ML-r2SCAN gives the (010) surface of SrMg₂WN₄ [No. 31] an ionization potential of 4.17 eV. ML-r2SCAN+rVV10 predicts that the (102) surface of MgIn₂GeAs₄ [No. 121] has an ionization potential of 5.23 eV. ML-r2SCAN+rVV10 gives the (100) surface of K2PtSe2 [Pbam] an ionization potential of 3.17 eV. ML-r2SCAN+U+rVV10 gives the (001) surface of CuSr₂O₃ [No. 129] an ionization potential of 3.20 eV. ML-r2SCAN+rVV10 predicts that the (310) surface of Y₂MgTe₄ [No. 12] has an ionization potential of 5.39 eV. ML-r2SCAN predicts that the (211) surface of Ca₂ZnSi₃B₁₂ [No. 62] has an ionization potential of 4.14 eV. ML-r2SCAN gives the (001) surface of CsMnCdCoTe4 [C2/c] an ionization potential of 3.93 eV. ML-r2SCAN predicts that the (11-1) surface of Mg₅Ge₂N₆ [No. 15] has an ionization potential of 4.27 eV. ML-r2SCAN predicts that the (1-10) surface of Mg₃Sc₅Be₈C₇N₁₁ [No. 2] has an ionization potential of 3.51 eV. ML-r2SCAN+rVV10 gives the (110) surface of platinum(IV) oxide [No. 60] an ionization potential of 6.99 eV. ML-r2SCAN gives the (001) surface of KZn₄As₃ [No. 123] an ionization potential of 1.93 eV. ML-r2SCAN gives the (110) surface of Li₆NBr₃ [No. 73] an ionization potential of 4.32 eV. ML-r2SCAN+rVV10 predicts that the (001) surface of MnCrP2S6 [P21/c] has an ionization potential of 6.14 eV. ML-r2SCAN gives the (22-1) surface of C₉H₉N₅O [No. 9] an ionization potential of 5.73 eV. ML-r2SCAN gives the (001) surface of Ca2FeOsO6 [Pca21] an ionization potential of 3.85 eV. ML-r2SCAN+rVV10 gives the (101) surface of BaCdO₂ [No. 62] an ionization potential of 3.72 eV. ML-r2SCAN gives the (010) surface of KZnInS₃ [No. 63] an ionization potential of 3.66 eV. ML-r2SCAN predicts that the (114) surface of Cs2CaSnO4 [I-4] has an ionization potential of 3.79 eV. ML-r2SCAN+D4 predicts that the (101) surface of indium oxychloride [No. 19] has an ionization potential of 7.59 eV. ML-r2SCAN+rVV10 predicts that the (310) surface of K₃InAs₂ [No. 72] has an ionization potential of 2.57 eV. ML-r2SCAN predicts that the (210) surface of Si4C3NF [Pnma] has an ionization potential of 6.05 eV. ML-r2SCAN predicts that the (010) surface of ZnSnP2O7 [P-1] has an ionization potential of 6.47 eV. ML-r2SCAN+U gives the (110) surface of Ni₃Cd₃V₄O₁₆ [No. 20] an ionization potential of 7.09 eV. ML-r2SCAN predicts that the (010) surface of SrMg₂Si₂O₇ [No. 15] has an ionization potential of 5.99 eV.